Pm-3m RuAl(110) on R-3c TeO3(12-32) | ML-r²SCAN+rVV10 with HSE06 band edges (remark: this method failed a lab check) | φ_Bn: -0.31 eV
bismuth sulfide (100) [Pnma] with a Ti3O(10-10) [P-31c] overlayer | ML-r²SCAN+rVV10 with HSE06 band edges (remark: this method failed a lab check) | φ_Bn: 0.03 eV
Fm-3m HfN(100) on I4/mmm Sr2ZnN2(001) | ML-r²SCAN+rVV10 with HSE06 band edges (remark: this method failed a lab check) | φ_Bn: 0.23 eV
barium hydride chloride (001) [P4/nmm] with an iron monostannide (10-10) [P6/mmm] overlayer | ML-r²SCAN+rVV10 with HSE06 band edges (remark: this method failed a lab check) | φ_Bn: 1.91 eV
cadmium sulfide (10-10) [P63mc] with a pentatitanium trisilicide (10-10) [P63/mcm] overlayer, coincidence cell 3 | ML-r²SCAN+rVV10 with HSE06 band edges (remark: this method failed a lab check) | φ_Bn: 0.06 eV
sodium lutetium sulfide (10-14) [R-3m] with an iron platinum (001) [P4/mmm] overlayer | ML-r²SCAN+rVV10 with HSE06 band edges (remark: this method failed a lab check) | φ_Bn: 0.83 eV
cobalt aluminate (100) [Fd-3m] with a palladium monosilicide (101) [Pnma] overlayer | ML-r²SCAN+rVV10 with HSE06 band edges (remark: this method failed a lab check) | φ_Bn: 2.89 eV
gallium fluoride (10-11) [R-3c] with a tungsten disilicide (110) [I4/mmm] overlayer, coincidence cell 2 | ML-r²SCAN+rVV10 with HSE06 band edges (remark: this method failed a lab check) | φ_Bn: 1.72 eV
germanium dioxide (101) [P42/mnm] with an aluminum diboride (0001) [P6/mmm] overlayer, coincidence cell 3 | ML-r²SCAN+rVV10 with HSE06 band edges (remark: this method failed a lab check) | φ_Bn: 0.12 eV
tin dioxide (101) [P42/mnm] with a hafnium disilicide (001) [Cmcm] overlayer | ML-r²SCAN+rVV10 with HSE06 band edges (remark: this method failed a lab check) | φ_Bn: -0.29 eV
InGaO3(0001) [P63/mmc] with a cobalt monogermanide (100) [C2/m] overlayer | ML-r²SCAN+rVV10 with HSE06 band edges (remark: this method failed a lab check) | φ_Bn: 0.03 eV
digallium pentatelluride (101) [I4/m] with a Ta2AlC(0001) [P63/mmc] overlayer | ML-r²SCAN+rVV10 with HSE06 band edges (remark: this method failed a lab check) | φ_Bn: 0.76 eV